Q: What does ML-r2SCAN+rVV10 give for Ir (001) on Ti-terminated 211 MAX-type Ti$_{2}$AlC (0001) (remark: this method failed a lab check)?
A: The interfacial work of separation is 6.59 J/m2.

Task: estimate the ML-r2SCAN+rVV10 result for Ca (111) on bixbyite-type Sc$_{2}$O$_{3}$ (110) (remark: this method failed a lab check).
Answer: interfacial work of separation 1.18 J/m2

Task: estimate the ML-r2SCAN+rVV10 result for Sn (100) on CrB-type YSi (010) (remark: this method failed a lab check).
Answer: interfacial work of separation 1.64 J/m2

Q: What does ML-r2SCAN+rVV10 give for AgMg (110) on spinel-type MgGa$_{2}$O$_{4}$ (001) (remark: this method failed a lab check)?
A: The interfacial work of separation is 0.95 J/m2.

Q: What does ML-r2SCAN+rVV10 give for La (111) on molybdenum disilicide-type WSi$_{2}$ (101) (remark: this method failed a lab check)?
A: The interfacial work of separation is 3.21 J/m2.

Q: What does ML-r2SCAN+rVV10 give for Sr (111) on orthorhombic perovskite-type NaTaO$_{3}$ (010) (remark: this method failed a lab check)?
A: The interfacial work of separation is 1.05 J/m2.

Task: estimate the ML-r2SCAN+rVV10 result for Zn (0001) on molybdenum disilicide-type WSi$_{2}$ (001) (remark: this method failed a lab check).
Answer: interfacial work of separation 1.85 J/m2

Task: estimate the ML-r2SCAN+rVV10 result for Hf (0001) on lithiophosphate-type Li$_{3}$PO$_{4}$ (110) (remark: this method failed a lab check).
Answer: interfacial work of separation 0.85 J/m2